Machine-learning estimates, not calculations

β-silicon nitride, Hf_Si-Sb_Si
functional: ML-estimated HSE
binding energy Eb (Fermi level in the middle of the gap, energy cost of separating the pair): 0.03 eV

zinc-blende ZnS, F_S-V_S
functional: ML-predicted HSE
binding energy Eb (F_S• + V_S× → (F_S–V_S)•, energy cost of separating the pair): 0.38 eV

theta-alumina, Mn_Al-Nᵢ
functional: surrogate HSE
binding energy Eb (neutral pair from neutral constituents, energy cost of separating the pair): 0.98 eV

2H-WSe2 in P63/mmc, Si on W's site next to interstitial Co
functional: estimated HSE
binding energy Eb (Si_W′ + Coᵢ• → (Si_W–Coᵢ)×, energy cost of separating the pair): 0.67 eV